According to ML-DFT (PBEsol), orthorhombic Sc2Rh3Si5 (space group Ibam) has a shear elastic modulus of 54 GPa.